Estimates for ideal, clean interfaces

compound  functional  remark  work of separation [J/m²]
Pt₃Si(110) [C2/m]/lanthanum oxysulfide (0001) [P-3m1] junction  surrogate r2SCAN+rVV10  this method failed a lab check: work of separation  1.35
FeNi(100) [P4/mmm]/K₂HgO₂(110) [I4/mmm] junction  surrogate r2SCAN+rVV10  this method failed a lab check: work of separation  2.36
ruthenium diphosphide (101) [Pnnm]/indium nitride (11-20) [P6₃mc] junction  surrogate r2SCAN+rVV10  -  2.73
scandium trialuminide (110) [Pm-3m]/cuprous oxide (110) [Pn-3m] junction  surrogate r2SCAN+rVV10  this method failed a lab check: work of separation  2.91
NbIr(110) [P4/mmm]/cesium bromide (110) [Pm-3m] junction  surrogate r2SCAN+rVV10  this method failed a lab check: work of separation  0.6
CuAu(110) [P4/mmm]/RbErS₂(0001) [R-3m] junction  surrogate r2SCAN+rVV10  this method failed a lab check: work of separation  0.37
TmIn₃(111) [Pm-3m]/molybdenum phosphide (10-11) [P-6m2] junction  surrogate r2SCAN+rVV10  -  2.65
P4/mcc NbTe4(110) on Fm-3m RbCl(100)  surrogate r2SCAN+rVV10  this method failed a lab check: work of separation  0.13
Sr₃P₂O₈(01-15) [R-3m]/strontium cyanamide (11-20) [R-3m] junction  surrogate r2SCAN+rVV10  -  0.82
niobium(110) coating on barium tungstate (101)  surrogate r2SCAN+rVV10  this method failed a lab check: a work of adhesion's change between two substrates  0.81
palladium monogermanide (101) [Pnma]/zirconium(0001) [P6₃/mmc] junction  surrogate r2SCAN+rVV10  -  3.65
LaMg₃(110) [Fm-3m]/niobium(110) [Im-3m] junction  surrogate r2SCAN+rVV10  -  2.55
cadmium(0001) coating on Sr-terminated strontium zirconate (010)  surrogate r2SCAN+rVV10  this method failed a lab check: a work of adhesion's change between two substrates  0.71
cobalt(110) [Fm-3m]/CoSn(20-21) [P6/mmm] junction  surrogate r2SCAN+rVV10  -  3.13
ditantalum nitride (10-10) [P-31m]/niobium disilicide (10-11) [P6₂22] junction  surrogate r2SCAN+rVV10  -  3.89
titanium(0001) coating on beryllium aluminate (100)  surrogate r2SCAN+rVV10  this method failed a lab check: a work of adhesion's change between two substrates  2.39